ML-r2SCAN+rVV10 gives the Be(0001)/InP(110) interface (remark: this method failed a lab check) a work of separation W_sep of 1.17 J m⁻².
ML-r2SCAN+rVV10 predicts that the NbIr(101)/WSe2(0001) interface (remark: this method failed a lab check) has a work of separation W_sep of 1.15 J m⁻².
ML-r2SCAN+rVV10 gives the PbI2(0001) [4H polytype]/CaWO4(101) interface (remark: this method failed a lab check) a work of separation W_sep of 0.26 J m⁻².
ML-r2SCAN+rVV10 predicts that the NbSe2(0001)/Co2MnSn(111) interface (remark: this method failed a lab check) has a work of separation W_sep of 2.30 J m⁻².
ML-r2SCAN+rVV10 gives the Ta3AlC2(0001)/trigonal La2O3(0001) interface (remark: this method failed a lab check) a work of separation W_sep of 1.93 J m⁻².
ML-r2SCAN+rVV10 predicts that the ZnSe(100)/KMnF3(100) interface (remark: this method failed a lab check) has a work of separation W_sep of 0.78 J m⁻².
ML-r2SCAN+rVV10 gives the Cs2PbCl6(111)/Ta(111) interface (remark: this method failed a lab check) a work of separation W_sep of 2.92 J m⁻².
ML-r2SCAN+rVV10 predicts that the SrTa4O11(10-12)/SiC(100) (F-43m) interface (remark: this method failed a lab check) has a work of separation W_sep of 2.93 J m⁻².
ML-r2SCAN+rVV10 predicts that the YPd3(100)/Cs2O(10-14) interface, coincidence cell 3 (remark: this method failed a lab check) has a work of separation W_sep of 1.29 J m⁻².
ML-r2SCAN+rVV10 predicts that Fm-3m LiBr(100) on Pm-3m AuZn(110) (remark: this method failed a lab check) has a work of separation W_sep of 0.42 J m⁻².
ML-r2SCAN+rVV10 gives the TaO2(100)/PbBi2S4(001) interface, coincidence cell 2 (remark: this method failed a lab check) a work of separation W_sep of 0.85 J m⁻².
ML-r2SCAN+rVV10 predicts that the cubic ZnS(110)/tetragonal ZrO2(100) interface, coincidence cell 2 (remark: this method failed a lab check) has a work of separation W_sep of 1.03 J m⁻².
ML-r2SCAN+rVV10 predicts that the ScNbO4(11-1)/CaCd2Sb2(0001) interface (remark: this method failed a lab check) has a work of separation W_sep of 0.52 J m⁻².
ML-r2SCAN+rVV10 gives P63/mmc NiSb(10-10) on P-3m1 Nd2O2Se(01-11) (remark: this method failed a lab check) a work of separation W_sep of 0.46 J m⁻².
ML-r2SCAN+rVV10 gives F-43m AlSb(110) on F-43m BN(100), fit 2 (remark: this method failed a lab check) a work of separation W_sep of 1.68 J m⁻².
ML-r2SCAN+rVV10 gives the TiO2(112) (I4_1/amd)/ZnSb(001) interface (remark: this method failed a lab check) a work of separation W_sep of 0.43 J m⁻².